Surrogate-model predictions

Within surrogate HSE06, the W_B-Fe_i complex in bulk hexagonal BN is found to have a binding energy (Fermi level at the conduction band's bottom) of 2.31 eV.